{"compound": "beryllium telluride (001) with a lanthanum monogermanide overlayer", "method": "ML-r²SCAN", "specific interfacial energy [J m-2]": -0.69}
{"compound": "Sr-Au-Al compound Sr2Au7Al2", "space_group": "C2/m", "method": "ML-r²SCAN", "unscreened plasma frequency [eV]": 4.52}
{"compound": "1L lead iodide in contact with 1T-TaSe2", "method": "ML-r2SCAN+rVV10 with HSE06 band edges", "remark": "this method failed a lab check", "electron injection barrier [eV]": 0.73}
{"compound": "amorphous hafnium oxide/crystalline NbZrC2 interface, interfacial oxygen 4.5 nm⁻²", "method": "ML-r²SCAN", "remark": "a learned potential made the glass; this method failed a lab check", "effective work function [eV]": 3.63}
{"compound": "Ba-Rh-Pt compound Ba8RhPt2", "space_group": "C2/m", "system": "(201) facet", "method": "ML-r²SCAN", "vacuum work function [eV]": 2.27}
{"compound": "glassy Ge56B11S33", "method": "ML-r2SCAN with HSE06's shift", "remark": "a learned potential made the glass; this method failed a lab check", "estimated Eg (Tauc) [eV]": 0.77}
{"compound": "strontium rhodium iridium oxide (Sr4Rh2IrO9)", "space_group": "P321", "method": "ML-r²SCAN", "electron effective mass m* [m0]": 16.6}
{"compound": "Ti-Rh-Al compound Ti6Rh7Al16", "space_group": "Fm-3m", "system": "(331) facet", "method": "ML-r²SCAN", "DFT-r2SCAN adsorption energy of atomic hydrogen [eV]": -1.30}